None of the values below was calculated or measured; each is a machine-learned estimate of what the named method would yield. Some random noise has been added.

At the surrogate HSE06 level, the association energy (energy released on pairing, with all species neutral) for one vanadium atom in place of a host Ge atom and substitutional Au on the Ge site in adjacent positions in the Ge (Fd-3m) lattice is 0.64 eV.
Note on the nearest-neighbour configuration of a single Ru interstitial and a single S atom replacing Ge in SiGe, ordered as zinc blende (the real alloy is random): association energy (energy released on pairing, with all species neutral) with surrogate HSE06 is 1.7 eV.
Here the binding energy (neutral pair relative to its separate neutral parts, positive if bound) for B at an interstitial site directly beside one Sb atom in place of a host C atom in 3C-SiC is given by surrogate HSE06 as about 0.0 eV.
Our surrogate HSE06 estimate of the interstitial detachment energy (cost of moving the added interstitial far from the cluster, all species neutral) for interstitial O held at a cluster of four Bi substituted next to a vacancy in Si is 0.98 eV.
For a system consisting of interstitial vanadium at the interface between HfRh and Ge(001) (remark: an idealized interface), the surrogate r2SCAN segregation energy (energy change on moving the dopant from inside the semiconductor to its most stable interface site) is -1.65 eV.
Surrogate HSE06 puts the pair stabilization energy (energy saved by combining two neutral defects into a neutral complex) for monolayer MoSe2 with the Cl adatom sitting right next to a single Au atom replacing Mo at 0.84 eV.
For the defect-defect binding energy of a pair of adjacent defects in Cu2O (Pn-3m) comprising Ta at a site normally held by Cu and Hf occupying one Cu site (remark: all defects neutral), surrogate HSE06 yields 2.1 eV.
The short answer is that the surrogate r2SCAN interface segregation energy (lowest-energy interface site minus semiconductor bulk site) for one O atom in an interstitial position where amorphous Y0.6B0.4O1.5 meets Si(001) (remark: an idealized interface; a learned potential made the glass) is -1.1 eV.
The value we adopt for the surrogate r2SCAN relaxed work of adhesion of Co2Si-type Ni2Si(100) coated with Mo(110), with a sheet density of 7.7e14 Mg atoms per cm² at the boundary (remark: not checked against measurements) is about 2.6 J/m2.
Surrogate r2SCAN+rVV10 puts the work of separation (relaxed separated slabs minus the joined interface, per unit area, with the impurity on its preferred side) for Sb(0001) on TiO2(110) (rutile structure) with a sheet density of 1.4e15 Mg atoms per cm² where the two meet (remark: this method failed a lab check: a work of adhesion's change between two substrates) at about 1.29 J/m2.
The table lists the surrogate HSE06 pair binding energy (energy of the isolated neutral defects minus that of the neutral pair) for the 1NN complex of Be occupying one Ge site with substitutional O in germanium as 0.84 eV.
